Estimates, from a fitted model

Columns: ML-estimated bandgap [eV]; ML-estimated bulk modulus [GPa]
GaHg2CuS4: 1.10 67
BiBr0.8Cl0.2O: 2.77 45.8
GaSe0.31Te0.69: 1.60 34.6
C2/c YNO4: 4.66 90
AgCuF3: 2.88 65
BBiCl3: 2.48 16.3
Cs2SnI4.6Br1.4: 1.43 10.3
Fe0.9Ca0.1O: 1.30 157
Sn2SbSSeI3: 1.56 20.8
NaInCr2O8: 2.29 41.1
LuSrBrO2: 5.27 73
Ga2SiPbS6: 2.78 37.0
Pnma Bi0.8Sb0.2TeBr: 0.78 22.6
K6B2Pd3O9: 1.93 52
Ni0.3Zn0.7F2: 6.51 108
Pbam CoTl4I6: 2.38 15.6